Estimated by a model fitted to DFT

cubic Y2O3, magnesium–oxygen complex (Mg_Y–O_i); estimated HSE06; pair binding energy for Mg_Y[0] + O_i[+1] ⇌ (Mg_Y–O_i)[+1] (positive if bound): 1.2 eV
β-Ga2O3, molybdenum–molybdenum complex (Mo_Ga–Mo_Ga); surrogate HSE06 (remark: shallow levels aren't counted); (+2/+3) charge transition level above the VBM: 1.71 eV
rhombohedral AlLaO3, hafnium–yttrium complex (Hf_La–Y_Al); estimated HSE06; pair binding energy for EF at midgap (positive if bound): 0.32 eV
wurtzite AlN (P63mc), In on Al's site next to Mg on Al's site; ML-predicted HSE06 (remark: shallow levels aren't counted); (-1/0) charge transition level above the VBM: 0.73 eV
bulk 2H-WSe2, Ta_i diffusion, q=+2; ML-r2SCAN; migration barrier: 1.74 eV
diamond-cubic Ge (Fd-3m), B on Ge's site next to interstitial F; estimated HSE06 (remark: shallow levels aren't counted); (-2/0) charge transition level above the VBM: 0.58 eV
β-Si3N4, arsenic–gallium complex (As_N–Ga_Si); ML-predicted HSE06 (remark: shallow levels aren't counted); (-1/0) charge transition level above the VBM: 2.16 eV
zinc-blende GaSb (F-43m), O on Sb's site next to Zn on Ga's site; ML-predicted HSE06; pair binding energy for O_Sb[-1] + Zn_Ga[-1] ⇌ (O_Sb–Zn_Ga)[-2] (positive if bound): 0.1 eV
α-quartz SiO2, migration of the I_O–Vac_O pair, q=+1; ML-predicted r2SCAN; migration barrier: 4.75 eV
cuprite Cu2O, Ge_i diffusion, q=+2; estimated r2SCAN; migration barrier: 0.63 eV
hexagonal GaN, tantalum–yttrium complex (Ta_Ga–Y_Ga); ML-estimated HSE06; pair binding energy for Ta_Ga[+1] + Y_Ga[0] ⇌ (Ta_Ga–Y_Ga)[+1] (positive if bound): 0.24 eV
TiO2 (I41/amd), Ru migration by the interstitial mechanism, anatase, charge +1; ML-estimated r2SCAN; migration barrier: 1.33 eV